Machine-learning estimates, not calculations

With ML-estimated r2SCAN+rVV10, we obtain for Pm-3m MgAu(111) on Pnnm InS(100) (remark: this method failed a lab check: work of separation) a work of separation of 1.06 J m⁻².
With ML-estimated r2SCAN+rVV10, we obtain for cubic zirconium nitride (100)/hexagonal Nb3Se4(10-10) a work of separation of 1.63 J m⁻².